ML estimates (not first-principles results).

ML-r2SCAN+rVV10 with HSE06 band edges run on SrIn2O4(001)/SiO2(001) [P41212] junction finished: VBO (film relative to the substrate) = 1.3 eV
ML-OFR2 run on RuAl6 (Cmce) finished: predicted band gap = 0.0 eV
ML-r2SCAN+rVV10 run on non-crystalline LaSiTiOx (La:Si:Ti = 49:30:21) (remark: a learned potential made the glass) finished: formation energy E_f = -3.5 eV/atom
ML-r²SCAN run on MgHf3Ag4 (Cmmm) finished: elastic shear modulus = 36 GPa
ML-r2SCAN+rVV10 run on monolayer GaSe in contact with TiTe2 finished: rigid work of separation = 0.2 J/m2
ML-HSE run on Na3NdBr6 (R3) finished: high-frequency dielectric constant = 2.9
ML-r²SCAN run on Li15ErHg7S16 (C2/c) finished: elastic shear modulus = 16 GPa
ML-HSE run on melilite-type Ba2MgGe2O7, Cl_O center (remark: further charges may be stable) finished: (1+/0) CTL above the VBM = 3.9 eV
ML-r2SCAN and HSE06 run on Mg2YCr3S8 (R-3m) finished: total (electronic + ionic) dielectric constant = 10
ML-r²SCAN run on YSr2 (P63/mmc) finished: room-temperature resistivity = 75 μΩ cm
ML-r²SCAN run on Y3HfIr4 (P4/mmm) finished: bulk modulus B0 = 154 GPa
ML-HSE06 + SOC run on HgxZn1−xTe (x = 0.0625)/GaAs1−xSbx (x = 0.4375) heterojunction (substrate: GaAs(001)) (remark: this method failed a lab check) finished: CBO (second layer relative to the first layer) = -0.4 eV